Estimates, from a fitted model

# ML-estimated Young's modulus [GPa]; ML-estimated atomic volume [Å³ per atom]; ML-estimated thermal conductivity [W/(cm K)]
Fe2Se3 (iron(III) selenide) (R-3c) | 54, 17.93, 0.0269
V3C2 | 397, 9.91, 0.268
Nb3.24Co9.76 | 265, 12.22, 0.429
Ta0.3135Yb0.0165Fe0.22Al0.45 | 255, 14.97, 0.064
KAg2SbSe4 | 26.4, 27.9, 0.00463
V2P0.91As0.09C | 355, 11.19, 0.313
LaB4H2ClO8 (Cc) | 90, 11.07, 0.0297
Nb3.85Ge0.15 | 100, 17.90, 0.246
BaP4H6C6 | 16.1, 15.58, 0.0298
V3C | 273, 11.18, 0.282
NdNiBi | 108, 23.4, 0.0234
Bi0.9Pt0.1 | 36.8, 30.5, 0.056
HfSeO4 | 90, 14.50, 0.0302
Yb1.8Sc0.2Si2O7 | 189, 12.40, 0.0419
Pd2S (P-31m) | 92, 15.36, 0.0325
Y2TaNbO8 | 186, 12.28, 0.0272